# Machine-learning estimates for possibly hypothetical materials

When Cd2(NH3)F4 [R-3m] is calculated with ML-HSE, the estimated band gap is 4.65 eV.

We ran ML-HSE on K2LiIrF6 [Fm-3m] and found that its estimated band gap is 4.57 eV.

When Li6PS5At [P1, No. 1] is calculated with ML-HSE, the estimated band gap is 3.19 eV.

We ran ML-HSE on AuRu6Nb5 [Pmmm, No. 47] and found that its estimated band gap is 0.00 eV.

When InAlSnF6 [Cm] is calculated with ML-HSE, the estimated band gap is 4.18 eV.

When CuBa2TeO6 [Cmc2_1, No. 36] is calculated with ML-HSE, the estimated band gap is 3.29 eV.

When Sr2TeO5 [C2/c, No. 15] is calculated with ML-HSE, the estimated band gap is 4.16 eV.

We ran ML-HSE on Li2La4Ta3O12 [P21/c] and found that its estimated band gap is 1.01 eV.